# Estimates from a network trained on simulations for possibly hypothetical materials (not simulated directly)

We ran ML-r2SCAN shifted to the HSE06 gap on BiAcSr₂O₆ in R3 and found that its refractive index perpendicular to the c axis at 589 nm is 2.05.
We ran ML-r2SCAN meta-GGA on Pd5Zn2Al4 in C2/m and found that its largest intraband plasma frequency is 6.57 eV.
When Co₆NbTi in P-4m2 is calculated with ML-r2SCAN meta-GGA, the ratio of absorption cross-section to particle volume for a small sphere suspended in water at wavelengths of 700 to 1350 nm is 2.83 μm²/μm³.
We ran ML-HSE06 with spin–orbit coupling on the InAs/Al₀.₈₇₅In₀.₁₂₅Sb interface, pseudomorphic on In₀.₃₇₅Ga₀.₆₂₅As(001) and found that its predicted band gap Eg of InAs is 0.331 eV.